Estimated by a model fitted to DFT

compound  functional  remark  result
Fm-3m Ir(111) deposited on Fm-3m SnTe(100)  estimated r2SCAN+rVV10  this method failed a lab check: work of separation  ideal work of separation (W_sep) 2.09 J m⁻²
R-3m RbHoS₂(0001) deposited on F-43m ZnSe(111)A  estimated r2SCAN+rVV10  -  ideal work of separation (W_sep) 0.28 J m⁻²
Pm-3m NdHg(110) deposited on P-6m2 MoP(10-10)  estimated r2SCAN+rVV10  -  ideal work of separation (W_sep) 2.43 J m⁻²
Mg(0001) in contact with Ta₃N₅(110) (pseudobrookite structure)  estimated r2SCAN+rVV10  this method failed its lab check  separation work 1.14 J m⁻²
Fm-3m LiCl(100) deposited on P2₁ HfZrO₄(001) [ferroelectric hafnia (100)]  estimated r2SCAN+rVV10  -  ideal work of separation (W_sep) 1.1 J m⁻²
Fd-3m Ge(111) deposited on I4/mmm Sr₄As₂O(001)  estimated r2SCAN+rVV10  -  ideal work of separation (W_sep) 1.01 J m⁻²
Pm-3m YbPd(111) deposited on Pnnm FeP₂(101)  estimated r2SCAN+rVV10  this method failed a lab check: work of separation  ideal work of separation (W_sep) 2.87 J m⁻²
P6₃/mmc Be(10-10) deposited on P-3m1 HfS₂(0001)  estimated r2SCAN+rVV10  this method failed a lab check: work of separation  ideal work of separation (W_sep) 0.54 J m⁻²
Cmcm CrB(111) deposited on Fm-3m HfC(100)  estimated r2SCAN+rVV10  -  ideal work of separation (W_sep) 3.35 J m⁻²
P-6m2 MoP(0001) deposited on Cmce KO(111)  estimated r2SCAN+rVV10  this method failed a lab check: work of separation  ideal work of separation (W_sep) 0.72 J m⁻²
Cmcm Fe₃Al₂Si₄(021) deposited on Fm-3m Yb(100)  estimated r2SCAN+rVV10  -  ideal work of separation (W_sep) 2.53 J m⁻²
Re(0001) in contact with ZnF₂(100) (rutile structure)  estimated r2SCAN+rVV10  this method has passed no lab check, and failed one on pairs that react  separation work 0.78 J m⁻²